Surrogate-model predictions

* Au (110) grown on CaAg (010): ML-r2SCAN+rVV10 interfacial work of separation 2.7 J/m²
* AlInAs2 (001) [zincblende (100)] grown on Ge (110): ML-r2SCAN+rVV10 interfacial work of separation 1.4 J/m²
* Ima2 Sr2In2O5(100) on R-3m CuAlO2(01-12): ML-r2SCAN+rVV10 interfacial work of separation 1.6 J/m²
* Li (110) grown on SrPd2 (110): ML-r2SCAN+rVV10 interfacial work of separation 2 J/m²
* Ni2Si (100) grown on Cs2PtCl6 (100): ML-r2SCAN+rVV10 (remark: this method failed a lab check: work of separation) interfacial work of separation 0.6 J/m²
* CoPt (001) grown on SrMnO3 (111): ML-r2SCAN+rVV10 (remark: this method failed a lab check: work of separation) interfacial work of separation 2.6 J/m²
* NbSe2 (0001) grown on ZrAl3 (001): ML-r2SCAN+rVV10 interfacial work of separation 1.4 J/m²
* AgMg (110)/ZrC (110) interface: ML-r2SCAN+rVV10 (remark: this method has passed no lab check, and failed one on pairs that react) interfacial work of separation 2.5 J/m²
* HgPo (100) grown on K2HgO2 (001): ML-r2SCAN+rVV10 (remark: this method failed a lab check: work of separation) interfacial work of separation 0.5 J/m²
* Os (0001)/SrO (001) interface: ML-r2SCAN+rVV10 (remark: this method failed a lab check: a work of adhesion's change between two substrates) interfacial work of separation 1 J/m²
* C2/m Ti8Se3(001) on Fm-3m NaCl(110): ML-r2SCAN+rVV10 (remark: this method failed a lab check: work of separation) interfacial work of separation 0.7 J/m²
* InN (0001)B grown on Cu2ZnSiS4 (010): ML-r2SCAN+rVV10 interfacial work of separation 1.1 J/m²
* Ag2O (110) grown on BeO2H2 (001): ML-r2SCAN+rVV10 interfacial work of separation 0.8 J/m²
* Pd (100) grown on Bi12SiO20 (110): ML-r2SCAN+rVV10 (remark: this method failed a lab check: work of separation) interfacial work of separation 1.3 J/m²
* NbAs (101) grown on CaPtO3 (001): ML-r2SCAN+rVV10 (remark: this method failed a lab check: work of separation) interfacial work of separation 2.1 J/m²
* KMgH3 (110) grown on BaSiF6 (11-20): ML-r2SCAN+rVV10 interfacial work of separation 0.4 J/m²
* CuInTe2 (001) grown on SnTe (100): ML-r2SCAN+rVV10 interfacial work of separation 0.5 J/m²
* P6/mmm LaGa2(0001) on Fm-3m ZrN(100): ML-r2SCAN+rVV10 interfacial work of separation 1.8 J/m²
* Cmcm LaRh(010) on Pnnm PtGe2(010): ML-r2SCAN+rVV10 interfacial work of separation 2.3 J/m²
* Pnma Ni2Ge(001) on P63/mmc Dy(10-11): ML-r2SCAN+rVV10 interfacial work of separation 3.7 J/m²
* Pd13Te3 (100) grown on NiF2 (100): ML-r2SCAN+rVV10 (remark: this method failed a lab check: work of separation) interfacial work of separation 0.8 J/m²
* La2O2Se (0001) grown on KErS2 (0001): ML-r2SCAN+rVV10 interfacial work of separation 0.3 J/m²
* NbSi2 (10-10) grown on MnPt (001): ML-r2SCAN+rVV10 interfacial work of separation 3.5 J/m²
* ZrRh3 (100) grown on CrB4 (101): ML-r2SCAN+rVV10 interfacial work of separation 4.8 J/m²